Machine-learning estimates, not calculations

Within ML-predicted HSE06, interstitial Na in the first coordination shell of the Se_Si substitutional defect in diamond cubic Si (remark: shallow levels aren't counted) is found to have a +1/0 charge-state transition energy above the VBM of 1.06 eV.
C on O's site next to Te on O's site in beta-Ga2O3 (C2/m) was studied in ML-estimated HSE06, where its binding energy for all-neutral constituents equals 1 eV.